A fitted model's guesses for materials that may not exist (not calculations):

| Crystal | Method | Specific interfacial energy [J m⁻²] |
|---|---|---|
| Ti/InGaAs2 (001) Schottky contact | ML-DFT (r2SCAN) | -1.04 |